1. Zn4AgSi (space group C2/m, no. 12): ML-r2SCAN meta-GGA (remark: probably metallic, and in good metals electrons carry most of the heat) minimum lattice thermal conductivity 0.671 W/(m K)